Estimates, from a fitted model

Each compound, then its ML-estimated direct gap [electronvolts]
Ba2AlAgSe4 (I-42m): 2.56
CuAsW2O8: 1.67
Tl0.96La0.04P5: 1.65
Sr3P2 (Ia-3): 1.64
Gd2Br4O: 4.32
Cs3AsS3: 3.27
K3P7: 2.43
Si0.068Ge0.916Al0.0005Sn0.0155: 0.89
H4CCl6: 6.68
Pb0.25Sr0.75Ti0.995Mn0.005O3: 3.51
K2Cr2SeS3: 2.28
SrDyTlSe3 (Pnma): 2.35
SrB12: 1.16
BaCuO3: 1.99
Al0.9Fe1.1O3: 2.52
HgICl: 3.18